Compound; Symmetry; System; Functional; Remark; Result
PtBaSi₃; #107; -; ML-r²SCAN; -; modulus of elasticity in shear 58 GPa
(001)-oriented Mn₁₄VSi surface; #8; -; ML-RPBE; -; ΔE_ads(CH₃) at the RPBE level 0.36 eV
amorphous Hf₃₉Ba₁₈Se₄₃ (at.%); -; -; ML-r²SCAN+rVV10; a learned potential made the glass; Young's modulus (Y) 50.4 GPa
a-Ba₀.₈Ge₀.₂O₁.₂ gate dielectric on 1L-MoS₂; -; -; ML-r²SCAN with hybrid band edges; "a learned potential made the glass; this method failed a lab check"; conduction-band edge of Ba₀.₈Ge₀.₂O₁.₂ above that of MoS₂ 3.05 eV
Pd(111) on TaB(101) (CrB structure); -; -; ML-r²SCAN+rVV10; this method failed a lab check; interfacial work of separation 4.45 J/m²
AlAg₃La; #107; neutral La vacancy (VLa), La-rich; ML-r²SCAN; -; formation energy 3.37 eV
Np₂H₄S; #166; -; ML-r²SCAN; -; average LTC at 300 K excluding isotope scattering, from r2SCAN Boltzmann transport calculations 9.7 W/m-K
amorphous (Ta₂O₅)₀.₃₆(Bi₂O₃)₀.₃₂(Al₂O₃)₀.₁₈(Nb₂O₅)₀.₁₄; -; -; ML-r²SCAN+rVV10; a learned potential made the glass; formation energy -2.60 eV per atom